Values estimated by a neural network for materials that may not exist (not first-principles results)

ML-r2SCAN meta-GGA gives YPdSi3 (I4mm) an imaginary part of the interband dielectric function at 1 eV of 29.6.
ML-r2SCAN meta-GGA predicts that La3TaCo3SnIr2 (Pmmn) has an imaginary part of the interband dielectric function at 1 eV of 31.4.
ML-r2SCAN meta-GGA gives ordered CaIn5.5Ga9.5Au6 (C2/m) an imaginary part of the interband dielectric function at 1 eV of 58.
ML-r2SCAN meta-GGA gives Pd6Si5Ga (Cmmm) an imaginary part of the interband dielectric function at 1 eV of 28.8.
ML-r2SCAN meta-GGA gives Zr2Mo3Co (P63/mmc) an imaginary part of the interband dielectric function at 1 eV of 57.
ML-r2SCAN meta-GGA predicts that Co2ScSn4 (P4/nmm) has an imaginary part of the interband dielectric function at 1 eV of 25.4.
ML-r2SCAN meta-GGA predicts that YSi5Sc2 (I4/mmm) has an imaginary part of the interband dielectric function at 1 eV of 37.6.
ML-r2SCAN meta-GGA predicts that Mg3GaSn2Rh2 (P-3m1) has an imaginary part of the interband dielectric function at 1 eV of 19.5.
ML-r2SCAN meta-GGA predicts that Zn6InTeIr5Pd (P3) has an imaginary part of the interband dielectric function at 1 eV of 34.2.
ML-r2SCAN meta-GGA predicts that Ti5Ru4Cd (P4/mmm) has an imaginary part of the interband dielectric function at 1 eV of 29.4.
ML-r2SCAN meta-GGA predicts that La2In5Ga4Au12 (P2/m) has an imaginary part of the interband dielectric function at 1 eV of 51.1.
ML-r2SCAN meta-GGA gives Mg2Sc2Al3Cu3Au2 (Fm-3m) an imaginary part of the interband dielectric function at 1 eV of 38.4.
ML-r2SCAN meta-GGA predicts that Mg2Zr3Ni10 (P4/mbm) has an imaginary part of the interband dielectric function at 1 eV of 43.6.
ML-r2SCAN meta-GGA predicts that Y4Mg3Cu (R-3m) has an imaginary part of the interband dielectric function at 1 eV of 19.5.
ML-r2SCAN meta-GGA gives La2Ni6GeB (R-3m) an imaginary part of the interband dielectric function at 1 eV of 37.3.
ML-r2SCAN meta-GGA gives Sr2Ir2Al3 (C2/m) an imaginary part of the interband dielectric function at 1 eV of 30.4.
ML-r2SCAN meta-GGA gives LaPtAu11 (C2/m) an imaginary part of the interband dielectric function at 1 eV of 40.7.
ML-r2SCAN meta-GGA gives Ca3NiZn (C2/m) an imaginary part of the interband dielectric function at 1 eV of 28.1.
ML-r2SCAN meta-GGA predicts that La2NiSn3 (Cm) has an imaginary part of the interband dielectric function at 1 eV of 37.7.
ML-r2SCAN meta-GGA predicts that BaCu3Al9 (C2/m) has an imaginary part of the interband dielectric function at 1 eV of 69.
ML-r2SCAN meta-GGA gives AgZnAl2 (C2/c) an imaginary part of the interband dielectric function at 1 eV of 60.
ML-r2SCAN meta-GGA predicts that Ca4Mg3Zr5NiPt (P-6m2) has an imaginary part of the interband dielectric function at 1 eV of 37.6.
ML-r2SCAN meta-GGA gives ScPdSe (P213) an imaginary part of the interband dielectric function at 1 eV of 13.0.
ML-r2SCAN meta-GGA gives Pd3Te2S6 (R-3) an imaginary part of the interband dielectric function at 1 eV of 17.7.